Estimated by a model fitted to DFT

crystal & case & functional & result \\
\hline
α-GaN & nearest-neighbor pair of a missing N atom and a Te_N substitution & ML-predicted HSE06 & neutral binding energy 1.76 eV \\
4H-SiC & Ti occupying one Si site in the first coordination shell of C substituting for Si & ML-HSE06 & neutral complex dissociation energy 0.07 eV \\